Surrogate-model predictions

| crystal | symmetry | case | method | result |
|---|---|---|---|---|
| ZnTe | F-43m | N migration by the interstitial mechanism, zinc-blende, charge -3 | surrogate HSE06 | activation energy for migration 1.34 eV |
| α-Al2O3 | - | 1NN complex of Cl at an interstitial site with As on the O sublattice | surrogate HSE06 | binding energy (positive if they attract) (As_O(+2) + Cl_i(+1) → As_O–Cl_i(+3)) 0.81 eV |